Surrogate-model predictions

According to ML-estimated r2SCAN+rVV10, rhombohedral SnSb2Te4(0001) grown on rhombohedral RbPrSe2(0001) has a work of separation per unit area of 0.35 J/m².

According to ML-estimated r2SCAN+rVV10, K(110) on ZrC(110) (rock salt structure) (remark: this method has passed no lab check, and failed one on pairs that react) has an interface separation energy of 0.97 J/m².